ML estimates for materials that may not exist (not first-principles results):

- non-crystalline Cu₅₈Ni₃₇B₅: ML-DFT-r2SCAN (remark: a learned potential made the glass) energy of formation from the elements 0.09 eV atom⁻¹
- amorphous Si51C42O7 at 1.997 g/cm³: ML-r²SCAN+rVV10 (remark: a learned potential made the glass) energy of formation from the elements 0.05 eV atom⁻¹
- amorphous Ta52Ti24Si24 oxide: ML-r²SCAN+rVV10 (remark: a learned potential made the glass) energy of formation from the elements -3.06 eV atom⁻¹
- glassy Ge₃₁C₆₉ (density 2.741 g/cm³): ML-r²SCAN+rVV10 (remark: a learned potential made the glass) energy of formation from the elements 0.55 eV atom⁻¹
- amorphous Al97La3 oxide: ML-r²SCAN+rVV10 (remark: a learned potential made the glass) energy of formation from the elements -3.25 eV atom⁻¹
- glassy Co₈₅Zr₇H₈ (density 2.462 g/cm³): ML-r²SCAN+rVV10 (remark: a learned potential made the glass) energy of formation from the elements 0.20 eV atom⁻¹
- amorphous Ge32Sb33In11Te24: ML-r²SCAN+rVV10 (remark: a learned potential made the glass) energy of formation from the elements 0.05 eV atom⁻¹
- glassy Sr₁₇Si₈₃: ML-DFT-r2SCAN (remark: a learned potential made the glass) energy of formation from the elements 0.00 eV atom⁻¹